Estimated by a model fitted to DFT

ML-estimated HSE06 run on cubic Sc2O3 (Ia-3), Al on the Sc site next to Li replacing a Sc atom finished: binding energy of the neutral pair = 0.76 eV
surrogate HSE06 run on 4H-SiC (P63mc), nearest-neighbor pair of nickel in place of one carbon atom and magnesium substituting for silicon finished: binding energy (positive if they attract) (Mg_Si(-1) + Ni_C(+1) → Mg_Si–Ni_C(0)) = 2.73 eV
estimated HSE06 run on α-Al2O3 (R-3c), substitutional Ti on the Al sublattice beside a Nb_Al substitution finished: binding energy for Nb_Al(+1) + Ti_Al(0) → Nb_Al–Ti_Al(+1) = 0.42 eV
surrogate HSE06 run on zinc-blende ZnTe, Cu at an interstitial site and Mo at a site normally held by Zn on neighbouring sites finished: neutral binding energy = 0.86 eV
surrogate HSE06 run on 2H-MoS2 (P63/mmc), N_S substitution paired with a missing S atom finished: binding energy (Fermi level at mid-gap) = 0.17 eV
ML-HSE06 run on MgO (Fm-3m), nearest-neighbour pair of Cu at a site normally held by Mg and the Mn_Mg substitutional defect finished: neutral-state association energy = 0.35 eV
ML-estimated HSE06 run on wurtzite GaN (P63mc), complex of an As_Ga substitution and substitutional Hf on the Ga sublattice finished: binding energy (positive if they attract) (between neutral defects) = 0.45 eV
estimated HSE06 run on zinc-blende InP, B on In's site next to a vacancy of P finished: binding energy (positive if they attract) (between neutral defects) = 0.25 eV